At the ML-r²SCAN level, the Ti host with Ba solute at T = 700 K shows a segregation free energy at grain boundaries (ΔF$_{seg}$) of -0.60 eV.
At the ML-r²SCAN level, the Ru host with Zr solute at T = 400 K shows a segregation free energy at grain boundaries (ΔF$_{seg}$) of -0.68 eV.
According to ML-r²SCAN, the Ag host with Na solute at T = 600 K has a segregation free energy at grain boundaries (ΔF$_{seg}$) of -0.25 eV.
At the ML-r²SCAN level, F in Pt at 700 K shows a segregation free energy at grain boundaries (ΔF$_{seg}$) of -0.61 eV.
According to ML-r²SCAN, the Ta host with Hg solute at T = 600 K has a segregation free energy at grain boundaries (ΔF$_{seg}$) of -0.50 eV.
According to ML-r²SCAN, the Al host with Nb solute at T = 650 K has a segregation free energy at grain boundaries (ΔF$_{seg}$) of -0.37 eV.
According to ML-r²SCAN, Zr in Pt at 600 K has a segregation free energy at grain boundaries (ΔF$_{seg}$) of -0.18 eV.
According to ML-r²SCAN, the Mo host with As solute at T = 650 K has a segregation free energy at grain boundaries (ΔF$_{seg}$) of -1.22 eV.
According to ML-r²SCAN, the Cu host with Ge solute at T = 550 K has a segregation free energy at grain boundaries (ΔF$_{seg}$) of -0.39 eV.
According to ML-r²SCAN, the Co host with S solute at T = 500 K has a segregation free energy at grain boundaries (ΔF$_{seg}$) of -1.08 eV.
According to ML-r²SCAN, the Rh host with H solute at T = 500 K has a segregation free energy at grain boundaries (ΔF$_{seg}$) of -0.39 eV.
At the ML-r²SCAN level, Cu in Rh at 600 K shows a segregation free energy at grain boundaries (ΔF$_{seg}$) of -0.24 eV.
At the ML-r²SCAN level, the Cu host with Sn solute at T = 650 K shows a segregation free energy at grain boundaries (ΔF$_{seg}$) of -0.61 eV.
At the ML-r²SCAN level, the Cu host with Bi solute at T = 500 K shows a segregation free energy at grain boundaries (ΔF$_{seg}$) of -1.04 eV.
According to ML-r²SCAN, the Cu host with Hg solute at T = 500 K has a segregation free energy at grain boundaries (ΔF$_{seg}$) of -0.54 eV.
At the ML-r²SCAN level, the Ag host with Li solute at T = 400 K shows a segregation free energy at grain boundaries (ΔF$_{seg}$) of -0.10 eV.